Machine-learning estimates, not calculations

Task: estimate the ML-estimated HSE result for F on O's site next to Mo on Al's site in alpha-Al2O3 (R-3c) (remark: shallow levels aren't counted).
Answer: (2-/3-) CTL above the VBM 7.65 eV

Q: What does ML-r²SCAN give for diffusion of the Sn(N)-Vac(N) complex in zirconium nitride (ZrN) (Fm-3m) (rock-salt)?
A: The migration barrier is 4.02 eV.